Estimates, from a fitted model

Columns: ML-estimated mean atomic volume [Å³/atom]; ML-estimated total thermal conductivity [W/(m K)]; ML-estimated heat of formation [eV/atom]
C5MoO7S 16.15 4.43 -1.0
AsFeK 23.4 4.98 -0.40
Cl2MgO6Se2 17.43 2.23 -1.1
As3Hf4Zn 18.53 8.1 -1.0
ordered K0.5Na1.5O 15.70 3.66 -1.4
C4O4PtRb2 18.84 2.17 -1.0
Eu3Ge2Ru2 23.2 2.97 -0.61
Cu(ClO3)2 14.18 1.92 -0.22
Cl5Cs2H4IO3Ru 22.0 0.63 -1.2
Ba13Dy8Sr4Pt4O37 16.10 1.59 -3.0
Ce2Ge3Pt 22.4 3.56 -0.9
Ag9Al4B6Rb3Se21 23.8 0.439 -0.54
SrCBr2F4 19.57 0.93 -2.2
Ga1.87Fe0.13O3 10.60 7.7 -2.2
CsScAs2O7 16.13 2.21 -2.2
La5Cu5.064Co1.266Se7O4 18.64 1.46 -1.8
Ca3Co2Sn7 (space group Cmmm, #65) 23.6 11.0 -0.45
BaLaPb2S6 25.9 0.63 -1.3
AsO3Tl3 (space group R3m, #160) 20.3 0.77 -1.0
Br3FeK 28.4 0.87 -1.3
Mg1.76Ga1.24O4 10.41 10.4 -2.7
Co21Ge6W2 11.64 8.9 -0.13
Au2Y (space group Imma, #74) 20.4 51 -0.79
ordered Ba0.5Sr0.5F2 17.98 3.56 -4.2
Br3Dy3O6W 16.28 1.40 -3.0
Ge2Ni2Y 16.02 23.2 -0.70
HKO3Ti 12.96 1.87 -2.5
MgZr6Ge6 18.79 9.5 -0.8
Tm3AlS6 22.0 1.82 -2.1
Y3Sn15Pd2 24.8 13.7 -0.49
Ba7Mn3O2 (space group Cmmm) 35.8 0.79 -0.9
AgO14Pb2S2 15.43 2.32 -0.9